# Properties predicted by machine learning

CuSe₂(001) [Pnnm] on WTe₂(001) [Pmn2₁] by ML-r²SCAN+rVV10 (remark: this method failed a lab check) → interface separation energy 0.33 J/m^2
Sn2GeSi in P4/nmm, (001) surface by ML-r2SCAN → surface energy 0.63 J/m^2
Al(110)/PtS₂ monolayer contact by ML-r²SCAN+rVV10 with HSE06 band edges (remark: this method failed a lab check) → n-SBH 0.97 eV
Ba₃BN₃ in P4/mmm, at 300 K by ML-r2SCAN → monoisotopic lattice thermal conductivity 2.19 W/(m K)
a-As–S (57 at.% As and 43 at.% S) by ML-r²SCAN+D3 (remark: a learned potential made the glass) → formation energy 0.00 eV atom⁻¹
MnIrAl2 in I4/mmm by ML-r²SCAN+rVV10 → shear modulus G 85 GPa
Dy₆Te₃W₂Se₄S₃ in Pm3̄m by ML-r²SCAN+rVV10 → E_f -1.56 eV atom⁻¹
RbDyS₂(101̄4) [R3̄m]/Cu₂ZnSnS₄(100) [I4̄] interface by ML-r²SCAN+rVV10 with HSE06 band edges (remark: 4f levels left out) → barrier height for holes going from RbDyS₂ to Cu₂ZnSnS₄ 0.05 eV
ZrFeGaH in P4/nmm, (112) surface by ML-PBEsol → workfunction 4.04 eV
Ni₄SnC₂ in Cmcm by ML-r2SCAN → predicted bandgap energy 0.00 eV
YB₁₂/β-Ga₂O₃(100) Schottky junction by ML-r2SCAN → interfacial energy per unit area (γ_int) -0.70 J/m^2
Fr4K6Ge5O15 in P1 by ML-HSE06 → high-frequency relative permittivity 2.67
Fe2Rh6Si in C2/m by ML-r2SCAN → Drude plasma energy ħΩ_p 2.98 eV
KMgBiO₃ in Pm by ML-DD-r²SCANH → predicted bandgap energy 4.74 eV
CeMoO₃ in P2₁/c by ML-r²SCAN+U → CBM effective mass 8.3 mₑ
La₂AlCu₅SbS₁₀ in P3̄m1 by ML-r²SCAN+rVV10 → bulk modulus 78 GPa
YAg/ZnO(0001̄) Schottky junction by ML-r²SCAN with HSE06 band edges (remark: this method failed a lab check) → n-SBH -0.11 eV
CuNi₃Se₆(0001) slab in R3 by ML-r2SCAN → surface energy 0.38 J/m^2
La₂NiSiO₆ in R3̄ by ML-HSE06 → high-frequency relative permittivity 4.38
FeGa₃(001) [P4₂/mnm]/PbTiO₃(100) [Pm3̄m] interface by ML-r²SCAN+rVV10 with HSE06 band edges → barrier height for holes going from FeGa₃ to PbTiO₃ 1.88 eV
InZr₃N₅ in P1̄, In and N on each other's sites, charge: 0 by ML-r²SCAN+rVV10 → formation energy of a close antisite pair 6.99 eV
interface of InSb₀.₅P₀.₅ with In₀.₂₅Al₀.₇₅As₀.₆₂₅Sb₀.₃₇₅, coherently strained to (001)-oriented GaAs₀.₁₈₇₅Sb₀.₈₁₂₅ by ML-HSE06 + SOC (remark: this method failed a lab check) → barrier height for electrons going from InP₀.₅Sb₀.₅ to In₀.₂₅Al₀.₇₅As₀.₆₂₅Sb₀.₃₇₅ 0.60 eV
CaFeUO₆ in P3̄1c by ML-r²SCAN+U → hole mass 5.8 mₑ
SrNi₂Cu₃(101̄1) slab in P6/mmm by ML-r2SCAN → workfunction 3.48 eV